Surrogate-model predictions

| Crystal | Symmetry | Case | Method | Result |
|---|---|---|---|---|
| rutile GeO2 | - | S_O substitution beside C substituting for Ge | surrogate HSE06 | binding energy evaluated at the conduction band's bottom 1.29 eV |
| rutile (TiO2) | - | complex of a single Na atom replacing Ti and O at an interstitial site at nearest-neighbour separation | ML-predicted HSE06 | binding energy of the complex formed via Na_Ti(-1) + O_i(0) → Na_Ti–O_i(-1) 0.8 eV |
| wurtzite BeO | P63mc | Li-on-Be substitution paired with the Lu-on-Be substitution at nearest-neighbour distance | ML-HSE06 | binding energy (positive if they attract) (between neutral defects) 8.3 eV |
| 4H-SiC | - | Mg_Si-N_i complex | ML-HSE06 | complex binding energy for total charge 0 2.12 eV |
| 2H-WSe2 | P63/mmc | Ga at a site normally held by W next to the Se vacancy | estimated HSE06 | complex binding energy, Ga_W(-3) + v_Se(0) → Ga_W–v_Se(-3) 0.43 eV |
| α-Al2O3 | - | Y on Al's site next to interstitial N | estimated HSE06 | pair binding energy at total charge -1 0.35 eV |
| monoclinic HfO2 | P21/c | Ba atom occupying a Hf site paired with Be in place of one Hf atom | ML-estimated HSE06 | binding energy associated with Ba_Hf(0) + Be_Hf(-2) → Ba_Hf–Be_Hf(-2) 2.5 eV |
| α-quartz SiO2 | - | first-neighbour pair formed by one Ca atom in place of a host Si atom and a single C atom replacing O | surrogate HSE06 | energy released by the reaction C_O(0) + Ca_Si(-1) → C_O–Ca_Si(-1) 2.65 eV |
| 2H-MoS2 | P63/mmc | interstitial Na and an empty S lattice site on neighbouring sites | ML-predicted HSE06 | binding energy (positive if they attract) (v_S(-2) + Na_i(+1) → v_S–Na_i(-1)) 1.25 eV |
| beta-Ga2O3 | C2/m | complex of an indium atom occupying a gallium site and a nitrogen atom at an interstitial site | estimated HSE06 | fixed-charge binding energy (q = +1) -0.11 eV |
| hexagonal La2O3 | - | complex of substitutional Sb on the La sublattice and Si replacing a La atom | ML-HSE06 | energy gain upon Sb_La(-2) + Si_La(+1) → Sb_La–Si_La(-1) 0.69 eV |
| Cu2O | Pn-3m | Ba substituting for Cu as a nearest neighbour of one Li atom in an interstitial position | surrogate HSE06 | binding energy of the complex formed via Ba_Cu(+1) + Li_i(0) → Ba_Cu–Li_i(+1) 0.01 eV |